Machine-learning estimates, not calculations

Formula, Space group, System, Functional, Result
polar orthorhombic HfO2, -, C_i interstitial next to a F_i interstitial, estimated HSE06, complex binding energy with E_F at the conduction band's bottom 0.18 eV
4H-SiC, -, Sb_Si substitution beside B on the C site, ML-estimated HSE06, association energy for B_C(0) + Sb_Si(+1) → B_C–Sb_Si(+1) 0.6 eV
theta-Al2O3, C2/m, Ca_Al-V_O pair, estimated HSE06, binding energy of the pair in charge state -1 0.62 eV
silicon, -, substitutional Sn on the Si site and one Fe atom in an interstitial position side by side, estimated HSE06, binding energy associated with Sn_Si(0) + Fe_i(+1) → Sn_Si–Fe_i(+1) 0.04 eV
wurtzite GaN, -, substitutional Ag on the Ga site next to Cd on the Ga sublattice, surrogate HSE06, stabilization energy of the pair in Ag_Ga(0) + Cd_Ga(-1) → Ag_Ga–Cd_Ga(-1) 0.19 eV
β-Ga2O3, C2/m, Nb on Ga's site next to Se on O's site, ML-predicted HSE06, binding energy of the neutral pair 0.09 eV